Surrogate-model predictions

ML-r2SCAN+rVV10 run on cubic Co2MnSi(110)/cubic Si(100) (remark: this method failed a lab check: work of separation) finished: work per unit area to separate the interface into two free surfaces = 3.3 J/m2
ML-r2SCAN+rVV10 run on rutile-type IrO2(101)/NiAl(110) interface (remark: this method has passed no lab check, and failed one on pairs that react) finished: reversible work per unit area to separate the interface into two free surfaces = 3.4 J/m2
ML-r2SCAN+rVV10 run on B2 YAg(100)/hexagonal Ta5N6(0001) finished: work per unit area to separate the interface into two free surfaces = 3 J/m2
ML-r2SCAN+rVV10 run on rock-salt MgO(100)/orthorhombic Ba3P4(010) finished: work per unit area to separate the interface into two free surfaces = 0.4 J/m2
ML-r2SCAN+rVV10 run on orthorhombic Ni3B(001)/monoclinic HgCdO2(100) (remark: this method failed a lab check: work of separation) finished: work per unit area to separate the interface into two free surfaces = 1.9 J/m2
ML-r2SCAN+rVV10 run on bcc Mo(100)/cubic CaS(100) (remark: this method failed a lab check: work of separation) finished: work per unit area to separate the interface into two free surfaces = 1.4 J/m2
ML-r2SCAN+rVV10 run on cubic MgAg(100)/TiO2(100) [P42/mnm] (remark: this method failed a lab check: work of separation) finished: work per unit area to separate the interface into two free surfaces = 1.6 J/m2
ML-r2SCAN+rVV10 run on cubic LaPb3(110)/C40 NbGe2(10-10) finished: work per unit area to separate the interface into two free surfaces = 2.1 J/m2
ML-r2SCAN+rVV10 run on orthorhombic YGe(001)/hexagonal MnSb(10-11) finished: work per unit area to separate the interface into two free surfaces = 1.8 J/m2
ML-r2SCAN+rVV10 run on hcp Os(10-11)/cubic LaCd(111) finished: work per unit area to separate the interface into two free surfaces = 3.5 J/m2
ML-r2SCAN+rVV10 run on cubic PbSe(111)/rock-salt NaI(100) finished: work per unit area to separate the interface into two free surfaces = 0.2 J/m2
ML-r2SCAN+rVV10 run on cubic FeCo(110)/orthorhombic Ba2ZnAs2(110) (remark: this method failed a lab check: work of separation) finished: work per unit area to separate the interface into two free surfaces = 1.2 J/m2
ML-r2SCAN+rVV10 run on cubic ZrN(100)/cubic Rb2O(111) (remark: this method failed a lab check: work of separation) finished: work per unit area to separate the interface into two free surfaces = 0.4 J/m2
ML-r2SCAN+rVV10 run on rhombohedral SrCN2(01-12)/cubic ZnSe(110) finished: work per unit area to separate the interface into two free surfaces = 0.9 J/m2
ML-r2SCAN+rVV10 run on hexagonal Ti(10-11)/orthorhombic CsS(011) (remark: this method failed a lab check: work of separation) finished: work per unit area to separate the interface into two free surfaces = 2.1 J/m2
ML-r2SCAN+rVV10 run on defect chalcopyrite ZnIn2Se4(100)/hexagonal CuAlO2(10-10) finished: work per unit area to separate the interface into two free surfaces = 0.6 J/m2
ML-r2SCAN+rVV10 run on O-terminated delafossite-type PtCoO2(01−11)/RuAl(110) interface (remark: this method has passed no lab check, and failed one on pairs that react) finished: reversible work per unit area to separate the interface into two free surfaces = 2.9 J/m2
ML-r2SCAN+rVV10 run on fcc Pt(111)/orthorhombic ZrPtGe(001) finished: work per unit area to separate the interface into two free surfaces = 4.1 J/m2
ML-r2SCAN+rVV10 run on cubic CsBr(110)/monoclinic TiS3(10-1) finished: work per unit area to separate the interface into two free surfaces = 0.3 J/m2
ML-r2SCAN+rVV10 run on Im-3m Ta(110) on Pm-3n Mo3Ge(111) finished: work per unit area to separate the interface into two free surfaces = 4.7 J/m2
ML-r2SCAN+rVV10 run on hexagonal YGa2(10-11)/tetragonal InGaP2(100) [zincblende (110)] (remark: this method failed a lab check: work of separation) finished: work per unit area to separate the interface into two free surfaces = 1.5 J/m2
ML-r2SCAN+rVV10 run on hexagonal NbN(10-12)/hexagonal Ru(10-11) finished: work per unit area to separate the interface into two free surfaces = 4.9 J/m2
ML-r2SCAN+rVV10 run on P63/mmc Mg(10-11) on Fddd TiSi2(111) finished: work per unit area to separate the interface into two free surfaces = 1.6 J/m2
ML-r2SCAN+rVV10 run on C15 YNi2(100)/cubic V3Sb(100) finished: work per unit area to separate the interface into two free surfaces = 3.9 J/m2